Source of all values: a machine-learned model estimating the named method's output, not calculations or measurements. Some random noise has been added.

We report the surrogate r2SCAN segregation energy (best interface site versus semiconductor bulk, negative values favour pile-up) for an extra Ta atom between lattice sites at the Si(001) face beneath a layer of ScPd2Ga (remark: an idealized interface) as -1.3 eV.
For an extra Cu atom between lattice sites at the SiGe(001) face beneath a layer of a-Ti0.6Zn0.4O1.6 (remark: an idealized interface; a learned potential made the glass), the segregation energy expected from surrogate r2SCAN is -1.1 eV.
Method: surrogate r2SCAN; property: segregation energy (dopant energy at the best interface site minus that inside the semiconductor); structure: substitutional S on the Si site at an interface site in the a-Y0.8Al0.2O1.5/Si(001) stack (remark: an idealized interface; a learned potential made the glass); value: -1.4 eV.
As for the V2C/Si(001) heterointerface hosting the Ge_Si substitutional defect (remark: an idealized interface), the dopant segregation energy with surrogate r2SCAN comes out at -0.11 eV.
Estimated segregation energy per atom (most stable interface position minus a position inside the semiconductor) for the a-Al0.6Si0.4O1.7/Si(001) heterointerface hosting an extra Au atom between lattice sites (remark: an idealized interface; a learned potential made the glass) (surrogate r2SCAN): -1.2 eV.
According to surrogate r2SCAN, the segregation energy (best interface site versus semiconductor bulk, negative values favour pile-up) for substitutional Zn on the Si site at the interface of Ba on SiGe(110) (remark: an idealized interface) equals about -0.95 eV.
At the surrogate r2SCAN level, the solute segregation energy (energy with the dopant at its preferred interface site less that with it in the semiconductor) for an extra H atom between lattice sites located at the Si(001)/Cu (fcc) boundary (remark: an idealized interface) is about -1.2 eV.
The surrogate r2SCAN data give the dopant segregation energy (positive if the dopant prefers the semiconductor interior to every interface site) for Ag at an interstitial site placed at the Ti-on-Si(001) interface (remark: an idealized interface) as about -2.5 eV.
The surrogate r2SCAN prediction for the dopant segregation energy of one Al atom in an interstitial position at the interface that Si(001) forms with a-ScTaO4 (remark: an idealized interface; a learned potential made the glass) is -2.59 eV.
In the surrogate r2SCAN description of an interstitial O atom sitting between the Hf (hcp) film and the Si(001) surface (remark: an idealized interface), the segregation energy (negative when the best interface site is more stable than a site inside the semiconductor) is about -2.4 eV.
